crystal & theory & remark & elastic modulus (E) [GPa] \\
\hline
amorphous C64H36 at 1.914 g/cm³ & ML-r2SCAN+rVV10 & a learned potential made the glass & 147 \\
a-SiZrO$_{x}$N$_{y}$ (Si:Zr = 61:39, O:N = 23:77) & ML-r2SCAN+rVV10 & a learned potential made the glass & 173 \\